About these data: all values are estimated by a machine-learned model of the named method and are neither calculated nor measured. Some random noise has been added.

This section concerns germanium (Ge) containing Hf at an interstitial site attached to the Ga3V cluster, whose trap binding energy (last interstitial only, all species neutral, positive if trapped) in estimated HSE06 is about 2.3 eV.
Estimated HSE06 | a vacancy of Al next to interstitial Au in theta-Al2O3 (C2/m) | complex binding energy for neutral defects (isolated defects minus complex) | 7.7 eV
The short answer is that the estimated r2SCAN best-site segregation energy for substitutional In where Zr2Si meets Si(111) (remark: an idealized interface) is -1.15 eV.
Result for a defect pair of Mg incorporated on the Ge sublattice and Hf in an interstitial position (Mg<sub>Ge</sub>–Hf<sub>i</sub>) in zincblende Si<sub>0.5</sub>Ge<sub>0.5</sub> (modeled as an ordered alloy), estimated HSE06 level, binding energy of the complex (neutral pair from neutral constituents, energy released on pairing): about 2.5 eV.
With estimated HSE06, the binding energy (neutral defects, positive means attraction) for a hydrogen–gold defect pair (H_{P}–Au_{i}) in GaP is 2.79 eV.
For Pd on La's site next to interstitial Cl in rhombohedral LaAlO3 (R-3c), the estimated HSE06 pair binding energy for neutral pair from neutral constituents (isolated defects minus complex) is about 3.37 eV.
[estimated r2SCAN+rVV10] The impurity-modified work of separation for Ga(010) deposited over 7.4e14 atoms/cm² of Zr on WSi2(101) (molybdenum disilicide structure) (remark: this method has passed no lab check, and failed one on pairs that react) is 2.8 J/m2.
